monoclinic CsAg3Se2 in C2/m, No. 12, (2 0 -1)-oriented surface by ML-r2SCAN+rVV10 -> valence band maximum below the vacuum level 3.97 eV
tetragonal Ba4CaZr5O15 in P4/mmm, No. 123, (1 0 0)-oriented surface by ML-r²SCAN -> valence band maximum below the vacuum level 4.73 eV
monoclinic Zn3TeSe2 in Cc, No. 9, (0 1 0)-oriented surface by ML-r2SCAN+rVV10 -> valence band maximum below the vacuum level 5.75 eV
rhombohedral Ca3As2 in R-3c, No. 167, (10-11)-oriented surface by ML-r²SCAN -> valence band maximum below the vacuum level 3.63 eV
orthorhombic LiOs6Cl19 in Pmma, No. 51, (0 0 1)-oriented surface by ML-r2SCAN+rVV10 -> valence band maximum below the vacuum level 6.28 eV
monoclinic Fe2Ge3O8 in C2/m, No. 12, (1 0 0)-oriented surface by ML-r²SCAN -> valence band maximum below the vacuum level 3.89 eV
rhombohedral Y2NiGeO6 in R-3, No. 148, (0001)-oriented surface by ML-r²SCAN -> valence band maximum below the vacuum level 5.11 eV
orthorhombic MgZrAs2O8 in Immm, No. 71, (1 0 0)-oriented surface by ML-r²SCAN -> valence band maximum below the vacuum level 7.97 eV
tetragonal NdBiOS2 in P4/nmm, No. 129, (0 0 1)-oriented surface by ML-r2SCAN+D4 (remark: 4f levels left out) -> valence band maximum below the vacuum level 5.28 eV
tetragonal Rb3ZnBr5 in I4/mcm, No. 140, (1 1 0)-oriented surface by ML-r²SCAN -> valence band maximum below the vacuum level 6.06 eV
CuMgHf3N5 in Cc, (010) surface by ML-r2SCAN+rVV10 -> valence band maximum below the vacuum level 3.92 eV
Mg3W2TeS12 in P2/c, (010) surface by ML-r²SCAN -> valence band maximum below the vacuum level 5.78 eV
Sc3In5O12 in Pm, (110) surface by ML-r²SCAN -> valence band maximum below the vacuum level 6.23 eV
tetragonal MgBeTe2 in P-4m2, No. 115, (0 0 1)-oriented surface by ML-r²SCAN -> valence band maximum below the vacuum level 5.58 eV
tetragonal Na2BaNb2O7 in I4/mmm, No. 139, (0 0 1)-oriented surface by ML-r2SCAN+rVV10 -> valence band maximum below the vacuum level 4.97 eV
monoclinic In2GaF5 in C2/c, No. 15, (1 1 -2)-oriented surface by ML-r²SCAN -> valence band maximum below the vacuum level 5.51 eV
hexagonal Gd3CuGeS7 in P6_3, No. 173, (10-10)-oriented surface by ML-r²SCAN -> valence band maximum below the vacuum level 5.71 eV
triclinic CuInO(AsO4) in P-1, No. 2, (2 0 -3)-oriented surface by ML-r2SCAN+rVV10 -> valence band maximum below the vacuum level 6.85 eV
eta-UO3, (0 1 1)-oriented surface by ML-r²SCAN -> valence band maximum below the vacuum level 7.49 eV
LiZr4Ag3Ge2O14 in P2, (010) surface by ML-r²SCAN -> valence band maximum below the vacuum level 5.90 eV
GaF3 in Pm-3m, (210) surface by ML-r²SCAN -> valence band maximum below the vacuum level 9.87 eV
MgSi2B2O8 in P-1, (1-10) surface by ML-r2SCAN+rVV10 -> valence band maximum below the vacuum level 6.97 eV
tetragonal P3O6(AsO4) in P4_2/mnm, No. 136, (3 1 0)-oriented surface by ML-r2SCAN+rVV10 -> valence band maximum below the vacuum level 8.70 eV
tetragonal Sc2Pt2SnSe in I-42d, No. 122, (1 0 1)-oriented surface by ML-r²SCAN -> valence band maximum below the vacuum level 4.08 eV
tetragonal Mg3AsP in I4_1/acd, No. 142, (1 1 2)-oriented surface by ML-r2SCAN+rVV10 -> valence band maximum below the vacuum level 4.35 eV
trigonal MgSbAsO6 in P-31c, No. 163, (10-11)-oriented surface by ML-r²SCAN -> valence band maximum below the vacuum level 7.63 eV
orthorhombic Cu(NO3)2 in Pbca, No. 61, (0 1 0)-oriented surface by ML-r2SCAN+U+rVV10 -> valence band maximum below the vacuum level 8.10 eV
trigonal Bi7Te10I in P3m1, No. 156, (01-12)-oriented surface by ML-r2SCAN+rVV10 -> valence band maximum below the vacuum level 5.14 eV
ZrZnTeS2O11 in P21, (001) surface by ML-r²SCAN -> valence band maximum below the vacuum level 8.06 eV
Zn2In2Te5 in P-3m1, (0001) surface by ML-r²SCAN -> valence band maximum below the vacuum level 4.86 eV
triclinic La3MnSi2SbO13 in P1, No. 1, (1 0 -2)-oriented surface by ML-r²SCAN -> valence band maximum below the vacuum level 6.07 eV
monoclinic Ir2Te3Se3 in P2_1, No. 4, (1 0 0)-oriented surface by ML-r²SCAN -> valence band maximum below the vacuum level 5.06 eV